| Crystal | Symmetry | System | Theory | E_surf [J m-2] |
|---|---|---|---|---|
| Na2Ta5Si8 | Cmmm | (010) surface | ML-DFT-r2SCAN | 0.31 |
| HfZr2GeO8(103) surface | I-42m | - | ML-DFT-r2SCAN | 1.62 |